# ML estimates for possibly hypothetical materials (not calculations)

ML-r2SCAN run on GdSbP4 (No. 11) finished: phonon free energy Fph(600 K) = -120 meV atom⁻¹
ML-r2SCAN run on PdOs3 (No. 221) finished: phonon free energy Fph(600 K) = -169 meV atom⁻¹
ML-r2SCAN+rVV10 run on TlHf2Br9 (No. 13) finished: phonon free energy Fph(600 K) = -248 meV atom⁻¹
ML-r2SCAN run on EuTaO4 (I41/amd) finished: phonon free energy Fph(600 K) = -69 meV atom⁻¹